Estimated by a model fitted to DFT

## anatase TiO2 (I41/amd), Si on Ti's site next to interstitial Cl
ML-predicted HSE06 results
remark: shallow levels aren't counted
transition level above valence band (0/-1): 3.33 eV

## zinc-blende TeZn (F-43m), diffusion of Zn-site Fe via Zn vacancies, +1 charge state
ML-predicted r2SCAN results
migration barrier: 1.55 eV

## zinc-blende InP (F-43m), Sn on In's site next to interstitial Co
estimated HSE06 results
binding energy (positive if they attract) (Sn_In(+1) + Co_i(+1) + e⁻ → Sn_In–Co_i(+1)): -0.31 eV

## rock-salt MgO (Fm-3m), diffusion of Mg-site P via Mg vacancies, -1 charge state
ML-estimated r2SCAN results
migration barrier: 2.74 eV

## tetragonal OSn (P4/nmm), As_i migration, +1 charge state
estimated r2SCAN results
migration barrier: 0.92 eV

## diamond (C), complex formed by a substitutional P atom and a substitutional Ti atom
ML-HSE06 results
remark: shallow levels aren't counted
transition level below conduction band (0/-1): 1.23 eV

## ordered Hf0.5Zr0.5O2 (Pc), complex formed by Zn incorporated on the Hf sublattice and Zn incorporated on the Hf sublattice, ordered arrangement of the alloy atoms
ML-estimated HSE06 results
binding energy (positive if they attract) (between neutral defects): 1.35 eV

## monoclinic HfO2, complex formed by Lu incorporated on the Hf sublattice and an O self-interstitial
estimated HSE06 results
remark: shallow levels aren't counted
transition level above valence band (+2/+1): 0.26 eV